Surrogate-model predictions for real and hypothetical materials (not first-principles results):

We ran ML-r2SCAN meta-GGA on paired Al-on-In and In-on-Al antisites in AlIn$_2$N [No. 194] (charge: 0) and found that its formation energy of a pair of neighbouring anti-site defects is 1.13 eV.